Machine-learning estimates, not calculations

- 3C-silicon carbide, tellurium–hafnium defect pair (Te_Si–Hf_Si): ML-HSE06 binding energy (positive if they attract) (Hf_Si(0) + Te_Si(+2) → Hf_Si–Te_Si(+2)) 0 eV
- wurtzite aluminum nitride (P63mc, no. 186), oxygen–gallium defect pair (O_i–Ga_N): ML-predicted HSE06 (remark: shallow levels aren't counted) transition level above valence band (-2/-4) 5.06 eV
- monoclinic hafnia, selenium–scandium defect pair (Se_O–Sc_Hf): ML-HSE06 binding energy (positive if they attract) (between neutral defects) 1.69 eV
- 2H-tungsten diselenide, tantalum–indium defect pair (Ta_W–In_W): ML-predicted HSE06 binding energy (positive if they attract) (between neutral defects) 0.26 eV
- wurtzite gallium nitride, nitrogen–tin defect pair (N_i–Sn_Ga): surrogate HSE06 binding energy (positive if they attract) (between neutral defects) 1.28 eV
- ordered Hf0.5Zr0.5O2 (Pc, no. 7), titanium–antimony defect pair (Ti_Hf–Sb_Zr), alloy with ordered site occupancy: ML-HSE06 (remark: shallow levels aren't counted) transition level above valence band (+2/+1) 0.43 eV
- beta-silicon nitride, phosphorus–silver defect pair (P_Si–Ag_Si): estimated HSE06 (remark: shallow levels aren't counted) transition level above valence band (0/-1) 1.65 eV
- β-gallium(III) oxide (C2/m, no. 12), vacancy–lanthanum defect pair (V_O–La_Ga): ML-predicted HSE06 binding energy (positive if they attract) (La_Ga(0) + v_O(0) → La_Ga–v_O(0)) 0.28 eV
- diamond-cubic carbon, interstitial chromium (Cr_i) diffusion, q=+3: estimated HSE06 migration barrier 2 eV
- monoclinic zirconium dioxide, potassium–germanium defect pair (K_i–Ge_Zr): estimated HSE06 binding energy (positive if they attract) (Fermi level at the conduction band's bottom) 0.7 eV
- tetragonal germania, scandium–hafnium defect pair (Sc_Ge–Hf_Ge): estimated HSE06 (remark: shallow levels aren't counted) transition level above valence band (+1/0) 0.19 eV
- zinc-blende gallium phosphide (F-43m, no. 216), vacancy–calcium defect pair (V_Ga–Ca_Ga): surrogate HSE06 (remark: shallow levels aren't counted) transition level above valence band (0/-1) 0.61 eV